ML-DFT-r2SCAN predicts that monoclinic Al₇Ni₃ (C2/m) has a Drude plasma energy ħΩ_p of 5.03 eV.

ML-DFT-r2SCAN gives trigonal Al₃Sn₁₀N₂ (P-3c1) a heat of formation of -0.14 eV atom⁻¹.

ML-r²SCAN on a learned potential's paths gives Ba hopping between interstitial positions in tetragonal Ba₃La₂O₆ (I4/mmm) (ion charge: 2, path: the easiest) an activation barrier for hopping of 0.67 eV.

ML-r²SCAN with HSE06 band edges gives a Cu vacancy (VCu) in monoclinic Cs₃Bi₂Cu₃S₆ (P2/c) (remark: further charges may be stable) an acceptor ionization energy (0/-) of 0.16 eV.

ML-DFT-r2SCAN predicts that orthorhombic Er₄Ni₃Ir (Pmm2) has a bulk modulus B of 96 GPa.

ML-DFT-r2SCAN gives cubic Rb₃Ca₃Pa₃In₄O₁₈ (Pm-3m) an optical dielectric constant calculated with r2SCAN of 3.91.

ML-DFT-HSE06 predicts that rhombohedral La₆WO₁₂ (R-3) has an electronic contribution to the dielectric constant of 4.11.

ML-DFT-r2SCAN predicts that a neutral Ge vacancy in Sc2RhGe2 (C2/m) (Ge-rich) has a defect formation enthalpy ΔH_f of 2.66 eV.